* AgZn₅ (P6̄2m, #189): ML-DFT (r2SCAN) elastic constant (C11) 174 GPa
* Hf₈MgGe₅ (I4̄, #82): ML-DFT (r2SCAN) elastic constant (C11) 234 GPa
* MgMnSnO6 (P-31c): ML-DFT (r2SCAN) elastic constant (C11) 317 GPa
* LaNi₂CP (P4/nmm, #129): ML-DFT (r2SCAN) elastic constant (C11) 268 GPa
* CrRh₃O₆ (R3̄m, #166): ML-r2SCAN+U elastic constant (C11) 381 GPa
* Ge₂CuSb (P4̄m2, #115): ML-r2SCAN+rVV10 elastic constant (C11) 115 GPa
* ZrHf4Ru5 (P4/mmm): ML-DFT (r2SCAN) elastic constant (C11) 400 GPa
* MnZnIn (P6₃/mmc, #194): ML-DFT (r2SCAN) elastic constant (C11) 148 GPa
* MnSO₂ (C2/m, #12): ML-r2SCAN+U elastic constant (C11) 95 GPa
* Ca5Ga2P6 (Pbam): ML-DFT (r2SCAN) elastic constant (C11) 115 GPa
* Ca₂Ni₃AuGa₄ (P4̄m2, #115): ML-DFT (r2SCAN) elastic constant (C11) 126 GPa
* BaCuCl₃ (Cmcm, #63): ML-r2SCAN+rVV10 elastic constant (C11) 62 GPa
* TiZrIn (P6₃/mmc, #194): ML-DFT (r2SCAN) elastic constant (C11) 186 GPa
* Zn₂CuRu₄Pt₂ (Pm, #6): ML-DFT (r2SCAN) elastic constant (C11) 408 GPa
* Ag₂TiO₄ (C2/m, #12): ML-DFT (r2SCAN) elastic constant (C11) 181 GPa
* ZrFeRuSi (F4̄3m, #216): ML-DFT (r2SCAN) elastic constant (C11) 380 GPa